Machine-learning estimates, not calculations

At the ML-predicted r2SCAN+rVV10 level, hexagonal ZrB₂(112̄0) on hexagonal Co(0001) shows a work of interfacial separation of 3.95 J m⁻². According to ML-predicted r2SCAN+rVV10, Fm-3m Co(111) on Fm-3m TbTe(100) has a work of interfacial separation of 2.19 J m⁻². At the ML-predicted r2SCAN+rVV10 level, the AgMg(110)/brookite-type TiO₂(001) interface (remark: this method failed a lab check: a work of adhesion's change between two substrates) shows a work of separation (WoS) of 1.15 J m⁻². At the ML-predicted r2SCAN+rVV10 level, Pt(001) on YTaO4(010) (M′-fergusonite structure) (remark: this method failed a lab check: a work of adhesion's change between two substrates) shows a work of separation (WoS) of 0.85 J m⁻².